Surrogate-model predictions

At the estimated HSE06 level, Y on Ga's site next to interstitial Fe in zinc-blende GaAs in F-43m shows a binding energy (Fermi level at the valence band maximum, energy cost of separating the pair) of 0.16 eV.
At the ML-HSE06 level, I on O's site next to interstitial vanadium (V, which isn't a vacancy) in HfO2 in Pca21 (remark: shallow levels aren't counted) shows a (+2/+1) charge transition level above the VBM of 3.97 eV.
At the ML-predicted HSE06 level, potassium in an interstitial position next to hydrogen in an interstitial position (K_i–H_i) in alpha-quartz SiO2 (remark: shallow levels aren't counted) shows a (+2/0) charge transition level above the VBM of 3.71 eV.
At the ML-estimated r2SCAN level, vacancy-assisted diffusion of substitutional lithium on silicon sites in SiC in F-43m (3C, +1 charge state) shows a migration barrier of 4.62 eV.
According to ML-estimated r2SCAN, In migration by the interstitial mechanism in WS2 in P63/mmc (bulk 2H, charge +3) has a migration barrier of 1.18 eV.
At the surrogate r2SCAN level, vacancy-assisted diffusion of substitutional beryllium on yttrium sites in YOF in R-3m (rhombohedral, -4 charge state) shows a migration barrier of 2.34 eV.
According to ML-HSE06, sodium in an interstitial position next to bromine on the tellurium site (Na_i–Br_Te) in zincblende CdTe in F-43m has a binding energy ((Br_Te-Na_i) (q = +2) formed from Br_Te (q = +1) + Na_i (q = +1), energy cost of separating the pair) of -0.24 eV.
At the ML-estimated HSE06 level, Mg on Al's site next to interstitial Na in α-Al2O3 in R-3c shows a binding energy ((Mg_Al-Na_i) (q = 0) formed from Mg_Al (q = -1) + Na_i (q = +1), energy cost of separating the pair) of 0.6 eV.
According to ML-HSE06, interstitial Be next to interstitial C in monoclinic ZrO2 in P21/c (remark: shallow levels aren't counted) has a (0/-2) charge transition level above the VBM of 4.82 eV.
According to ML-HSE06, N on O's site next to P on Zn's site in wurtzite ZnO in P63mc has a binding energy ((N_O-P_Zn) (q = 0) formed from N_O (q = -1) + P_Zn (q = +1), energy cost of separating the pair) of 1.45 eV.
According to surrogate HSE06, B on Ge's site next to Br on Ge's site in zinc-blende SiGe in F-43m (an ordered alloy) (remark: shallow levels aren't counted) has a (+1/0) charge transition level above the VBM of 0.58 eV.
At the ML-estimated HSE06 level, oxygen on the nitrogen site next to cadmium on the aluminum site (ON–CdAl) in wurtzite AlN in P6_3mc shows a binding energy ((Cd_Al-O_N) (q = +1) formed from Cd_Al (q = 0) + O_N (q = +1), energy cost of separating the pair) of 0.51 eV.
According to surrogate HSE06, a vacant oxygen site next to boron on the gallium site (VO–BGa) in β-Ga2O3 in C2/m has a binding energy ((B_Ga-Va_O) (q = 0) formed from B_Ga (q = 0) + Va_O (q = 0), energy cost of separating the pair) of 0.08 eV.
At the surrogate HSE06 level, Cl on Si's site next to O on Si's site in diamond cubic Si in Fd-3m shows a binding energy ((Cl_Si-O_Si) (q = +2) formed from Cl_Si (q = +2) + O_Si (q = 0), energy cost of separating the pair) of 3.25 eV.
At the ML-predicted HSE06 level, hydrogen in an interstitial position next to copper in an interstitial position (H_i–Cu_i) in zincblende AlAs in F-43m (remark: shallow levels aren't counted) shows a (+2/0) charge transition level below the CBM of 1.59 eV.
According to estimated HSE06, Fe on Ti's site next to Si on O's site in anatase TiO2 in I41/amd has a binding energy (neutral defects, energy cost of separating the pair) of 2.6 eV.
According to ML-predicted r2SCAN, interstitial rhenium (Re_i) diffusion in HfSiO4 in I4_1/amd (zircon-type, +2 charge state) has a migration barrier of 1.28 eV.
At the ML-estimated HSE06 level, gallium on the phosphorus site next to beryllium on the indium site (GaP–BeIn) in zincblende InP shows a binding energy (Fermi level at the conduction band minimum, energy cost of separating the pair) of -0.32 eV.
At the surrogate r2SCAN level, W migration by the interstitial mechanism in InGaAs2 in P-4m2 (ordered zinc-blende, charge +2) shows a migration barrier of 0.96 eV.
According to estimated HSE06, silicon on the nitrogen site next to antimony on the gallium site (SiN–SbGa) in wurtzite GaN (remark: shallow levels aren't counted) has a (+2/+1) charge transition level above the VBM of 0.45 eV.
At the ML-predicted HSE06 level, indium on the silicon site next to indium on the silicon site (InSi–InSi) in β-Si3N4 (remark: shallow levels aren't counted) shows a (-1/-2) charge transition level above the VBM of 1.36 eV.
According to surrogate r2SCAN, vacancy-assisted diffusion of substitutional germanium on tungsten sites in W in Im-3m (bcc) has a migration barrier of 2.2 eV.
At the ML-predicted HSE06 level, oxygen in an interstitial position next to a native carbon interstitial (O_i–C_i) in diamond (C) shows a binding energy ((C_i-O_i) (q = -2) formed from C_i (q = 0) + O_i (q = -2), energy cost of separating the pair) of 2.99 eV.
According to ML-HSE06, Ag on Ti's site next to Si on Ti's site in tetragonal SrTiO3 in I4/mcm (remark: shallow levels aren't counted) has a (-1/-3) charge transition level above the VBM of 1.36 eV.
According to ML-predicted HSE06, germanium on the hafnium site next to iron on the zirconium site (GeHf–FeZr) in ordered Hf0.5Zr0.5O2 in Pc (an ordered alloy) has a binding energy (Fermi level in the middle of the gap, energy cost of separating the pair) of 0.15 eV.
According to estimated r2SCAN, vacancy-assisted diffusion of substitutional zirconium on zinc sites in ZnS in F-43m (zinc-blende, -2 charge state) has a migration barrier of 1.62 eV.
According to ML-predicted r2SCAN, interstitial palladium (Pd_i) diffusion in LaAlO3 in R-3c (rhombohedral, +2 charge state) has a migration barrier of 2.3 eV.
According to surrogate r2SCAN, Fe migration by the interstitial mechanism in ZrSiO4 in I41/amd (zircon-type, charge +2) has a migration barrier of 0.55 eV.
At the surrogate HSE06 level, interstitial platinum (Pt_i) diffusion in LiTaO3 in R3c (rhombohedral, +4 charge state) shows a migration barrier of 3.18 eV.
At the surrogate HSE06 level, titanium on the indium site next to silicon on the oxygen site (TiIn–SiO) in bixbyite In2O3 in Ia-3 (remark: shallow levels aren't counted) shows a (+5/+3) charge transition level above the VBM of 1.55 eV.
According to ML-HSE06, vacancy-assisted diffusion of substitutional magnesium on germanium sites in Ge in Fd-3m (diamond-cubic, +2 charge state) has a migration barrier of 1.15 eV.
According to ML-estimated r2SCAN, Sc migration by the vacancy mechanism in CoSi2 in Fm-3m (fluorite-type, on Co's site, paired with a vacancy of Co) has a migration barrier of 2.71 eV.